Output of a DFT surrogate (not calculations):

Crystal & Symmetry & Method & Result \\
\hline
CaCu$_2$P$_2$Se$_6$ & P$\bar{1}$ & ML-HSE & predicted band gap 2.1 eV \\
CsTlBr$_2$Cl & P1 & ML-r2SCAN+U+rVV10 & CBM effective mass 0.5 m_e \\